None of the values below was calculated or measured; each is a machine-learned estimate of what the named method would yield. Some random noise has been added.

The ML-r2SCAN+rVV10 prediction for the interfacial work of separation (both surfaces relaxed, impurity retained by the one that binds it more strongly) of the La(111)/rock salt-type HfC(001) interface after the addition of 3/4 ML of Ti (remark: this method has passed no lab check, and failed one on pairs that react) is 2.2 J/m².
For Y(0001) deposited over an amount of Mn equivalent to 1.58 ML on ε-TaN-type TaN(10-11) (remark: this method has passed no lab check, and failed one on pairs that react), ML-r2SCAN+rVV10 gives the relaxed adhesion energy (work per area to split the interface, minimized over which surface keeps the impurity) as about 4.2 J/m².
Our ML-r2SCAN estimate of the relaxed work of separation (impurity left on the energetically preferred surface) for NiAl(110) on NiSi2(110) (fluorite structure) with O at a coverage of 0.44 ML trapped beneath the film (remark: not checked against measurements) is 0.6 J/m².
Density functional theory with ML-r2SCAN+rVV10 puts the relaxed interfacial work of separation for Fe(110)/ZnF2(110) (rutile structure) with 4.8 Cl atoms per square nanometre between film and substrate (remark: this method failed a lab check: a work of adhesion's change between two substrates) at 0.5 J/m2.
Note that the ML-r2SCAN+rVV10 work of adhesion (energy per area to part the interface into relaxed surfaces, leaving the impurity where the energy is lower) for Sb(0001) deposited over 8.4e14 O atoms per square centimetre on rutile-type TiO2(110) (remark: this method failed a lab check: a work of adhesion's change between two substrates) is 0.59 J/m2.
The ML-r2SCAN data give the interfacial work of separation for Sn(100)/orthorhombic perovskite-type LaGaO3(120) with F at a dose of 1.4e15 cm^-2 between film and substrate (remark: not checked against measurements) as about 1.1 J/m².
System: Os(0001) deposited over S at 9.4 atoms per nm² on MoN(0001) (δ-MoN structure) (remark: this method has passed no lab check, and failed one on pairs that react); functional: ML-r2SCAN+rVV10; impurity-modified work of separation: 1.6 J/m².
Question: For the interface between Pd(111) and TiN(110) (rock salt structure) containing B impurities at 1.2e15 cm⁻² (remark: this method has passed no lab check, and failed one on pairs that react), what is the relaxed work of separation (cost per unit area of detaching the film, with the impurity on the more favourable face) in ML-r2SCAN+rVV10? Answer: 3.8 J/m².
The ML-r2SCAN result for the interfacial work of separation of the In(101)/Nb-ended 211 MAX-type Nb2AlC(0001) stack with 5.3e14 atoms/cm² of S between the layers (remark: not checked against measurements) is about 0.84 J/m2.
The ML-r2SCAN work of separation (relaxed, with the impurity staying on whichever surface gives the lower energy) for the Pt(111)/CuAl2-type Ni2B(101) interface with H at an areal density of 10.5 nm^-2 (remark: not checked against measurements) is 2.3 J/m2.
In the ML-r2SCAN description of a film of Pb(111) on La2SiO5(100) (X1 oxyorthosilicate structure) with 2.9e14 Mn atoms per square centimetre at the interface (remark: not checked against measurements), the interfacial work of separation is 0.5 J/m².
The predicted relaxed film-substrate work of separation for Cd(0001) on B-ended AlB2(0001) (aluminium diboride structure) with Al at 0.43 monolayer coverage trapped beneath the film (remark: not checked against measurements), using ML-r2SCAN, is about 0.9 J/m2.
